Properties predicted by machine learning (not simulated directly)

1. Sr2NdCu2SnO7 (Ima2, no. 46): ML-DFT-r2SCAN (remark: 4f moments left out) magnon bandwidth 558 meV